Zr3Ir on InAs(001); ML-DFT (r2SCAN); interfacial energy: -0.57 J/m²